Estimates, from a fitted model

Each compound, then its ML-estimated elastic constant C13 [gigapascals]
F2 is 2.7
Zn0.15Ca0.85MgC2O6 is 59
Nd0.92La0.08 is 18
SnMg3SrN4 is 61
CrH2S2 is 17
HgI0.8Br0.2 is 14
Cr6Sc4Si7O26 is 110
AlVO4 is 90
Cs2Pb(NH2)6 is 11
MgClF is 25
Mg0.99Mn0.01O2H2 is 8
Mn3As is 25
MoZr2 is 90
Zn2Ni is 90
CuW3 is 160
KAs3 is 10
Ag2Ga2La2Ge2Se11 is 33
CaH2S2 [P-3m1] is 8
NiKI3 is 8
Mo5P3 is 180
Ce0.92Sm0.08 is 13
SiZr2Ti3B2 is 78
LiAsCl6 is 9
Fe0.96Cu0.04CO3 is 76